According to ML-hybrid DFT (HSE06), FrErCdTe3 (Cmcm) (remark: 4f levels left out) has an estimated Eg of 2.2 eV. At the ML-r2SCAN+U level, La2CoTeO6 (Fm-3m) shows a formation enthalpy of -2.5 eV atom⁻¹. At the ML-RPBE level, the LaP2 (101) surface (Pnnm) shows a *OH adsorption energy ΔE from RPBE of -0.9 eV. At the ML-HSE06+SOC level, GaAs/In0.125Al0.875As on Al0.125Ga0.875P(001) (remark: this method failed a lab check) shows a valence band offset (GaAs relative to In0.125Al0.875As) of 0.5 eV. At the ML-r2SCAN+rVV10 with HSE06 band edges level, trigonal PtSe2(0001)/tetragonal InGaAs2(100) [zincblende (110)] (remark: this method failed a lab check) shows a φBn of 0.3 eV. According to ML-r2SCAN+rVV10, Rb2Sn2S5 (C2/c) (remark: without LO-TO splitting) has a maximum zone-center phonon frequency (no LO-TO splitting) of 373 cm-1. At the ML-r2SCAN+rVV10 with HSE06 band edges level, monolayer PtTe2 on As(0001) (remark: this method failed a lab check) shows a φBn of 0.4 eV. At the ML-DFT (r2SCAN) level, amorphous SiO2/HfO2 with an oxide layer of 50% Ta and 50% Zr (remark: a learned potential made the glass; this method failed a lab check; the HfO2 is largely crystalline) shows a ΔVth of -0.12 V. According to ML-DFT (r2SCAN), La2MgCu3Sn4 (P-4m2) has a shear elastic modulus of 37 GPa. At the ML-r2SCAN+rVV10 level, NaZn3O2 (Cmcm) shows an estimated Eg of 0.0 eV. At the ML-r2SCAN with HSE06 band edges level, a Ho-on-Zn substitution in ZnS (R3m) (remark: further charges may be stable; 4f levels left out) shows a trap level Et − Ev (+/0) of 3.4 eV. According to ML-r2SCAN with HSE06 band edges, a Ga-on-Zn substitution in ZnO (P63mc) (remark: further charges may be stable) has a trap level Et − Ev (+/0) of 2.5 eV. According to ML-DFT (r2SCAN), AlWN3 (Ama2) has a hole mass of 1.1 m0. At the ML-hybrid DFT (HSE06) level, Li on the Ca site in Li4CaP2 (R-3m) (remark: further charges may be stable) shows a trap level Et − Ev (0/−) of 0.0 eV. According to ML-DFT (r2SCAN), Hf3Be on amorphous HfO2 (remark: a learned potential made the glass) has an unrelaxed work of adhesion of 3.9 J m-2. At the ML-DFT (r2SCAN) level, NbMn3 (P63/mmc) shows a formation enthalpy of 0.0 eV atom⁻¹.